Machine-learning estimates, not calculations

## WC-type MoP(0001) on tetragonal Na₂HgO₂(001)
ML-predicted r2SCAN+rVV10 results
remark: this method failed a lab check: work of separation
work of separation (WoS): 2.92 J/m²

## hexagonal NbSe₂(0001) on CaCu5-type ThIr₅(0001)
ML-predicted r2SCAN+rVV10 results
work of separation (WoS): 2.27 J/m²

## Be(0001) bonded to BaSO₄(100)
ML-predicted r2SCAN+rVV10 results
remark: this method failed a lab check: a work of adhesion's change between two substrates
interfacial cleavage energy: 0.54 J/m²

## I4/mmm Pt2Si(100) on Imma Zn2SnO4(001) [spinel (100)]
ML-predicted r2SCAN+rVV10 results
remark: this method failed a lab check: work of separation
work of separation (WoS): 1.66 J/m²

## P42/n Zr3Ge(100) on P42/n Hf3Ge(100)
ML-predicted r2SCAN+rVV10 results
work of separation (WoS): 4.43 J/m²

## P-3m1 Mg3Nb6O11(0001) on P63/mmc Al5C3N(0001)
ML-predicted r2SCAN+rVV10 results
work of separation (WoS): 1.28 J/m²

## Au(111) bonded to CdF₂(111)
ML-predicted r2SCAN+rVV10 results
remark: this method failed a lab check: a work of adhesion's change between two substrates
interfacial cleavage energy: 0.61 J/m²

## bcc K(100) on hexagonal Tb(0001)
ML-predicted r2SCAN+rVV10 results
work of separation (WoS): 0.53 J/m²

## Pnma PdSi(101) on Fm-3m Ir(110)
ML-predicted r2SCAN+rVV10 results
work of separation (WoS): 4.36 J/m²

## face-centered cubic Ag(110) on β-Ta₂N(10-10)
ML-predicted r2SCAN+rVV10 results
work of separation (WoS): 2.4 J/m²

## cubic MgPd(100) on cubic NiMnSb(110)
ML-predicted r2SCAN+rVV10 results
work of separation (WoS): 2.61 J/m²

## cubic CsCl(110) on InSe(0001) [P6₃/mmc]
ML-predicted r2SCAN+rVV10 results
work of separation (WoS): 0.19 J/m²

## α-Ta(110) on cubic Rb₃AuO(110)
ML-predicted r2SCAN+rVV10 results
remark: this method failed a lab check: work of separation
work of separation (WoS): 0.35 J/m²

## cubic SrMg(110) on tetragonal Ta₃B₂(111)
ML-predicted r2SCAN+rVV10 results
work of separation (WoS): 2.44 J/m²

## cubic SrPd₂(111) on hcp Er(0001)
ML-predicted r2SCAN+rVV10 results
work of separation (WoS): 2.49 J/m²

## Ti(0001) on TaN(001) (rock salt structure)
ML-predicted r2SCAN+rVV10 results
remark: this method has passed no lab check, and failed one on pairs that react
interfacial cleavage energy: 3.69 J/m²